Surrogate-model predictions

{"compound": "Nb (110) on PtCoO2 (11−20)", "method": "ML-r2SCAN+rVV10", "remark": "this method has passed no lab check, and failed one on pairs that react", "W_sep [J/m²]": 4.14}
{"compound": "Sr3GaN3 (0001) deposited on SrUO4 (01-12)", "method": "ML-r2SCAN+rVV10", "W_sep [J/m²]": 1.32}
{"compound": "TaSe3 (10-2) deposited on FeNi3 (110)", "method": "ML-r2SCAN+rVV10", "W_sep [J/m²]": 2.32}
{"compound": "AuZn (100) deposited on Ge (100)", "method": "ML-r2SCAN+rVV10", "remark": "this method failed a lab check: work of separation", "W_sep [J/m²]": 1.98}
{"compound": "SiTe2 (10-10) deposited on MgSe (100)", "method": "ML-r2SCAN+rVV10", "remark": "this method failed a lab check: work of separation", "W_sep [J/m²]": 0.19}
{"compound": "YTaO4 (010) deposited on BaMoO4 (101)", "method": "ML-r2SCAN+rVV10", "W_sep [J/m²]": 0.72}
{"compound": "TiN (100) deposited on Ti3SiC2 (10-12)", "method": "ML-r2SCAN+rVV10", "W_sep [J/m²]": 2.45}
{"compound": "RbDyO2 (10-14) deposited on Ba2ZnSb2 (011)", "method": "ML-r2SCAN+rVV10", "W_sep [J/m²]": 0.71}
{"compound": "F-43m SiC(110) on Cmce LaOS(201)", "method": "ML-r2SCAN+rVV10", "W_sep [J/m²]": 1.84}
{"compound": "Bi (0001) on LiCl (110)", "method": "ML-r2SCAN+rVV10", "remark": "this method failed a lab check: a work of adhesion's change between two substrates", "W_sep [J/m²]": 0.21}
{"compound": "Cu3TaS4 (110) deposited on CuAlS2 (110)", "method": "ML-r2SCAN+rVV10", "W_sep [J/m²]": 0.8}
{"compound": "LaNi2 (110) deposited on CdF2 (110)", "method": "ML-r2SCAN+rVV10", "remark": "this method failed a lab check: work of separation", "W_sep [J/m²]": 2.53}
{"compound": "ZnSe (110) deposited on RbBr (110)", "method": "ML-r2SCAN+rVV10", "W_sep [J/m²]": 0.27}
{"compound": "CuAu(101) on N-ended TaN(0001) (tungsten carbide structure)", "method": "ML-r2SCAN+rVV10", "remark": "this method has passed no lab check, and failed one on pairs that react", "W_sep [J/m²]": 2.07}
{"compound": "Re (0001) deposited on TaRu (101)", "method": "ML-r2SCAN+rVV10", "W_sep [J/m²]": 5.19}
{"compound": "Mo2N (001) deposited on V (100)", "method": "ML-r2SCAN+rVV10", "W_sep [J/m²]": 6.12}
{"compound": "YB2 (10-10) deposited on InF3 (10-14)", "method": "ML-r2SCAN+rVV10", "remark": "this method failed a lab check: work of separation", "W_sep [J/m²]": 3.87}
{"compound": "Fm-3m Co2FeAl(110) on I4/mmm Cs2HgO2(110)", "method": "ML-r2SCAN+rVV10", "remark": "this method failed a lab check: work of separation", "W_sep [J/m²]": 1.48}
{"compound": "TiTc (110) deposited on TiRe (100)", "method": "ML-r2SCAN+rVV10", "W_sep [J/m²]": 5.58}
{"compound": "Nb3Si (110) deposited on LuIr2 (110)", "method": "ML-r2SCAN+rVV10", "W_sep [J/m²]": 5.61}
{"compound": "Fm-3m YB12(110) on Pm-3m LaZn(110)", "method": "ML-r2SCAN+rVV10", "W_sep [J/m²]": 3.56}
{"compound": "CuInSe2 (101) deposited on MgH2 (110)", "method": "ML-r2SCAN+rVV10", "W_sep [J/m²]": 0.87}
{"compound": "I4/mmm ZrH2(112) on P4/mmm Ca3BN3(110)", "method": "ML-r2SCAN+rVV10", "remark": "this method failed a lab check: work of separation", "W_sep [J/m²]": 1.49}
{"compound": "Fm-3m Al(111) on Pm-3m TbHg(111)", "method": "ML-r2SCAN+rVV10", "W_sep [J/m²]": 2.1}
{"compound": "Ti (0001) deposited on ZrW2 (111)", "method": "ML-r2SCAN+rVV10", "W_sep [J/m²]": 5.65}
{"compound": "body-centered cubic W (100) deposited on Ti4O5 (101)", "method": "ML-r2SCAN+rVV10", "W_sep [J/m²]": 4.75}
{"compound": "SnO2 (100) deposited on Pb2O3 (100)", "method": "ML-r2SCAN+rVV10", "W_sep [J/m²]": 0.85}
{"compound": "TiO (20-1) deposited on hexagonal YSi2 (10-10)", "method": "ML-r2SCAN+rVV10", "W_sep [J/m²]": 2.49}
{"compound": "Cmcm CrB(010) on R-3c Zr3O(0001)", "method": "ML-r2SCAN+rVV10", "W_sep [J/m²]": 5.31}
{"compound": "Fe2B (001) deposited on Mo3Si (100)", "method": "ML-r2SCAN+rVV10", "W_sep [J/m²]": 4.85}
{"compound": "ScS (100) deposited on AlB2 (0001)", "method": "ML-r2SCAN+rVV10", "W_sep [J/m²]": 2.72}
{"compound": "tetragonal BaTiO3 (210) deposited on KTbS2 (10-14)", "method": "ML-r2SCAN+rVV10", "W_sep [J/m²]": 1.28}